Approximate values from a learned model for real and hypothetical materials (not calculations)

Crystal, Space group, Functional, Remark, Highest Γ-point phonon frequency [1/cm]
monoclinic LaCuOI₂, P2₁/m, ML-PBEsol+U, without LO-TO splitting, 487